Machine-learning estimates, not calculations

zinc-blende GaP, interstitial Cl atom directly beside W occupying one Ga site / estimated HSE06 (remark: shallow levels aren't counted) / energy of the +1/0 transition above the valence band top 0.98 eV
4H-SiC, Cl on C's site next to interstitial Li / ML-estimated HSE06 (remark: shallow levels aren't counted) / E(+1/0) − E_VBM 2.42 eV
α-quartz SiO2, N_i interstitial beside a V_Si vacancy / surrogate HSE06 (remark: shallow levels aren't counted) / transition level above valence band (+1/0) 2.67 eV
bixbyite Y2O3, 1NN complex of Cl occupying one O site with Cl occupying one O site / surrogate HSE06 (remark: shallow levels aren't counted) / +1/0 level relative to the VBM 4.84 eV
hexagonal La2O3 (P-3m1), complex of a single C atom replacing O and Al on the La sublattice at nearest-neighbour separation / surrogate HSE06 (remark: shallow levels aren't counted) / transition level above valence band (+4/+2) 3.03 eV
tetragonal SrTiO3 (I4/mcm), nearest-neighbor pair of a Ni atom at an interstitial site and substitutional Al on the Ti sublattice / ML-HSE06 (remark: shallow levels aren't counted) / +1/0 level, VBM-referenced 1.91 eV
wurtzite ZnO, Lu_Zn substitutional defect and substitutional Sn on the Zn site side by side / ML-predicted HSE06 (remark: shallow levels aren't counted) / ε(+3/+2) − E_V 1.92 eV
alpha-SnO, B on Sn's site next to F on O's site / surrogate HSE06 (remark: shallow levels aren't counted) / transition level for +2/0 relative to the VBM 0.22 eV
Si2N2O (Cmc21), substitutional F on the O sublattice next to a Zr_Si substitution / ML-predicted HSE06 (remark: shallow levels aren't counted) / E(-1/-3) − E_VBM 6.2 eV
w-AlN, interstitial Fe next to interstitial K / ML-predicted HSE06 (remark: shallow levels aren't counted) / transition level above valence band (+3/+2) 0.71 eV
zinc-blende SiGe, Na in place of one Si atom beside As substituting for Ge, an ordered alloy / estimated HSE06 (remark: shallow levels aren't counted) / transition level above valence band (-1/-2) 0.67 eV
Hf0.5Zr0.5O2 in hafnia's polar orthorhombic form, with Hf and Zr in alternate (001) planes, As on the O site next to a N atom at an interstitial site / surrogate HSE06 (remark: shallow levels aren't counted) / thermodynamic charge transition level (+2/0) from the valence band 2.74 eV
hafnon, HfSiO4, Te_O-Y_Si pair / estimated HSE06 (remark: shallow levels aren't counted) / +5/+3 charge-state transition energy above the VBM 0.54 eV
zinc-blende GaAs, nearest-neighbor pair of bromine substituting for arsenic and aluminum substituting for gallium / ML-HSE06 (remark: shallow levels aren't counted) / +2/0 ionization level above the VBM 0.98 eV
corundum (Al2O3), complex of a Cl_O substitution and Lu replacing an Al atom / ML-predicted HSE06 (remark: shallow levels aren't counted) / +2/+1 level, VBM-referenced 0.28 eV
rhombohedral LaAlO3, P_La substitutional defect with substitutional Sr on the La site as its nearest neighbour / surrogate HSE06 (remark: shallow levels aren't counted) / transition level above valence band (+2/+1) 0.29 eV
polar orthorhombic HfO2 (Pca21), B_Hf-C_O complex / ML-HSE06 (remark: shallow levels aren't counted) / transition level above valence band (-3/-5) 5.86 eV
2H-tungsten diselenide, complex of nickel in an interstitial position and vanadium in an interstitial position / estimated HSE (remark: shallow levels aren't counted) / transition level above valence band (+2/+1) 0.74 eV
ZnTe (F-43m), nearest-neighbour configuration of the Sn-on-Zn substitution and Sb occupying one Zn site / ML-estimated HSE06 (remark: shallow levels aren't counted) / +3/+1 level, VBM-referenced 0.64 eV
cubic In2O3, Ca in place of one In atom paired with the O vacancy / ML-estimated HSE06 (remark: shallow levels aren't counted) / thermodynamic +2/+1 level above the valence band 0.07 eV
β-Si3N4 (P63/m), C on the N sublattice as a nearest neighbour of Sc occupying one Si site / estimated HSE06 (remark: shallow levels aren't counted) / (-1/-2) level measured from the valence band maximum 3.06 eV
C (Fd-3m), nearest-neighbor pair of a copper interstitial and magnesium replacing a carbon atom / ML-estimated HSE06 (remark: shallow levels aren't counted) / transition level for 0/-1 relative to the VBM 2.34 eV
monoclinic ZrO2, Al on Zr's site next to Fe on Zr's site / ML-predicted HSE06 (remark: shallow levels aren't counted) / +2/+1 level relative to the VBM 0.34 eV
cubic Sc2O3 (Ia-3), Mn_Sc-K_i complex / ML-estimated HSE06 (remark: shallow levels aren't counted) / +1/0 level relative to the VBM 2.58 eV
InGaZnO4 (P2/m), Mg on Zn's site next to interstitial Mn, an ordered alloy / surrogate HSE06 (remark: shallow levels aren't counted) / transition level for +2/+1 relative to the VBM 2.15 eV
anatase (TiO2), Mo substituting for Ti paired with a Sc_Ti substitution / estimated HSE06 (remark: shallow levels aren't counted) / transition level above valence band (+1/0) 3.01 eV
c-Si, vacancy on the Si sublattice paired with the Ge_Si substitutional defect at nearest-neighbour distance / ML-estimated HSE06 (remark: shallow levels aren't counted) / 0/-1 level relative to the VBM 0.71 eV
zinc-blende GaSb, empty Ga lattice site next to substitutional W on the Ga site / ML-HSE06 (remark: shallow levels aren't counted) / ε(-1/-2) − E_V 0.24 eV
bulk hexagonal BN, nearest-neighbour pair of F on the N sublattice and N at a site normally held by B / ML-HSE06 (remark: shallow levels aren't counted) / +2/+1 level relative to the VBM 1.24 eV
wurtzite GaN, interstitial N paired with Cl substituting for N at nearest-neighbour distance / ML-HSE06 (remark: shallow levels aren't counted) / thermodynamic charge transition level (+3/+1) from the valence band 0.26 eV
beta-Ga2O3 (C2/m), Al_Ga-Re_Ga complex / ML-estimated HSE06 (remark: shallow levels aren't counted) / (+3/+2) level measured from the valence band maximum 1.47 eV
molybdenite (MoS2) (P63/mmc), vacancy on the S site beside Al substituting for Mo / ML-HSE06 (remark: shallow levels aren't counted) / thermodynamic charge transition level (-1/-2) from the valence band 0.46 eV